monoclinic Ca4Sn4O11 (P2/c) | ML-HSE06 hybrid DFT | high-frequency dielectric constant: 4.2
CsGaGe4Se10 (I-4) | ML-r2SCAN meta-GGA | high-frequency dielectric constant ε∞ (r2SCAN): 4.7
Ac2Mg3Ta2MnO11 (P21/c) | ML-HSE06 hybrid DFT | high-frequency dielectric constant: 4.3
triclinic Ba3Al3N5 (P-1) | ML-HSE06 hybrid DFT | high-frequency dielectric constant: 5.3
tetragonal KLaIn4I8 (I-4) | ML-r2SCAN meta-GGA | high-frequency dielectric constant ε∞ (r2SCAN): 5.7
cubic double perovskite Sr2InSbO6 | ML-r2SCAN meta-GGA | high-frequency dielectric constant ε∞ (r2SCAN): 3.8
orthorhombic SrCuO2 | ML-HSE06 hybrid DFT | high-frequency dielectric constant: 4.1
LiNbOF4 (P4/n) | ML-r2SCANh | high-frequency dielectric constant: 2.3
trigonal Sr2TeBr2 (P-3m1) | ML-r2SCAN meta-GGA | high-frequency dielectric constant ε∞ (r2SCAN): 3.7
rhombohedral CsPaF6 (R-3) | ML-r2SCAN meta-GGA | high-frequency dielectric constant: 2.1
hexagonal CaCO3 (P63/mmc) | ML-HSE06 hybrid DFT | high-frequency dielectric constant: 2.5
KLaGeS4 (P21) | ML-HSE06 hybrid DFT | high-frequency dielectric constant: 4.4
triclinic SrZnNi(PO4)2 (P-1) | ML-HSE06 hybrid DFT | high-frequency dielectric constant: 2.9
rhombohedral Ga4SnP2Se (R3m) | ML-r2SCAN and r2SCAN+rVV10 | high-frequency dielectric constant: 11
monoclinic Ga4GeO8 (C2/m) | ML-HSE06 hybrid DFT | high-frequency dielectric constant: 3.5
trigonal CsLiSeO4 (P31c) | ML-HSE06 hybrid DFT | high-frequency dielectric constant: 2.4